Estimates for ideal, clean interfaces

## I4/mmm TiH2(101) on C2/m Ni3Sn4(20-1)
estimated r²SCAN+rVV10 results
separation work: 1.7 J/m^2

## InSe(0001) (P6_3/mmc) covered by β-Ta2N(11-2-1)
estimated r²SCAN+rVV10 results
remark: this method failed a lab check: work of separation
separation work: 1.56 J/m^2

## hexagonal NbN(10-12) covered by rhombohedral PdCoO2(01-15)
estimated r²SCAN+rVV10 results
separation work: 4 J/m^2

## Pm-3m FeCo(110) on Cmcm HfSi2(001)
estimated r²SCAN+rVV10 results
separation work: 3.96 J/m^2

## cubic MgPd(100) covered by monoclinic TaSe3(10-2)
estimated r²SCAN+rVV10 results
separation work: 1.62 J/m^2

## Fd-3m Ti2C(100) on Imma Zn2SnO4(001) [spinel (100)]
estimated r²SCAN+rVV10 results
remark: this method failed a lab check: work of separation
separation work: 3.43 J/m^2

## Al(001)/IrSi(011) (MnP structure) stack
estimated r²SCAN+rVV10 results
remark: this method has passed no lab check, and failed one on pairs that react
ideal work of separation (W_sep): 2.7 J/m^2

## tetragonal WSi2(110) covered by tetragonal FePt(101)
estimated r²SCAN+rVV10 results
separation work: 4.03 J/m^2

## Pm-3m LaCd(100) on Pm-3m Ba3SnO(111)
estimated r²SCAN+rVV10 results
separation work: 1.49 J/m^2

## tetragonal SnO(001) covered by cubic BaF2(111)
estimated r²SCAN+rVV10 results
separation work: 0.25 J/m^2

## Pm-3m LiTl(110) on Pnma Bi2S3(100)
estimated r²SCAN+rVV10 results
remark: this method failed a lab check: work of separation
separation work: 0.74 J/m^2

## tetragonal Hf2Si(001) covered by cubic BaNbO3(100)
estimated r²SCAN+rVV10 results
separation work: 3.15 J/m^2

## Cu(001) on Si3N4(0001) (β-silicon nitride structure)
estimated r²SCAN+rVV10 results
remark: this method failed its lab check
ideal work of separation (W_sep): 1.66 J/m^2

## P6222 CrSi2(10-10) on I-42d AgGaTe2(110)
estimated r²SCAN+rVV10 results
separation work: 1.7 J/m^2

## Fm-3m LaH2(111) on Fd-3m NdMg2(111)
estimated r²SCAN+rVV10 results
separation work: 1.29 J/m^2

## Re(0001)/Nb2O5(111) (B-type pentoxide structure) stack
estimated r²SCAN+rVV10 results
remark: this method failed a lab check: a work of adhesion's change between two substrates
ideal work of separation (W_sep): 1.61 J/m^2

## orthorhombic Cs2P3(001) covered by cubic NdB6(111)
estimated r²SCAN+rVV10 results
remark: this method failed a lab check: work of separation
separation work: 0.29 J/m^2

## Pbam Y4C5(010) on P63/mmc TlInS2(0001)
estimated r²SCAN+rVV10 results
remark: this method failed a lab check: work of separation
separation work: 1.54 J/m^2

## cubic RbCaF3(100) covered by tetragonal K2UO4(001)
estimated r²SCAN+rVV10 results
separation work: 1 J/m^2

## hexagonal LiPd(10-11) covered by orthorhombic PdSi(101)
estimated r²SCAN+rVV10 results
separation work: 2.47 J/m^2

## cubic PbS(100) covered by cubic NiAl(111)
estimated r²SCAN+rVV10 results
remark: this method failed a lab check: work of separation
separation work: 1.56 J/m^2

## rhombohedral SrCN2(01-12) covered by tetragonal MnPd(110)
estimated r²SCAN+rVV10 results
remark: this method failed a lab check: work of separation
separation work: 0.78 J/m^2

## F-43m SiC(110) on Imma BaPbO3(121)
estimated r²SCAN+rVV10 results
separation work: 2.56 J/m^2

## tetragonal Ba2CaWO6(001) covered by L12 VIr3(100)
estimated r²SCAN+rVV10 results
remark: this method failed a lab check: work of separation
separation work: 1.76 J/m^2

## rock-salt NaI(110) covered by hexagonal YCu5(11-21)
estimated r²SCAN+rVV10 results
remark: this method failed a lab check: work of separation
separation work: 0.62 J/m^2

## B2 TiRe(111) covered by rhombohedral Ni3C(01-12)
estimated r²SCAN+rVV10 results
separation work: 5.05 J/m^2

## orthorhombic LaGaO3(110) covered by monoclinic Pt3Si(11-1)
estimated r²SCAN+rVV10 results
remark: this method failed a lab check: work of separation
separation work: 1.47 J/m^2

## L12 VIr3(111) covered by cubic Laves phase PrPt2(111)
estimated r²SCAN+rVV10 results
separation work: 3.97 J/m^2

## perovskite CaSnO3(010) covered by defect chalcopyrite ZnIn2Se4(001)
estimated r²SCAN+rVV10 results
separation work: 1.21 J/m^2

## fcc Ag(110) covered by monoclinic HfTe3(001)
estimated r²SCAN+rVV10 results
separation work: 1.1 J/m^2

## cubic Yb(100) covered by cubic LaPb3(100)
estimated r²SCAN+rVV10 results
separation work: 1.74 J/m^2

## pyroxene-type BiGaO3(010) covered by tetragonal MoO2(100)
estimated r²SCAN+rVV10 results
remark: this method failed a lab check: work of separation
separation work: 0.58 J/m^2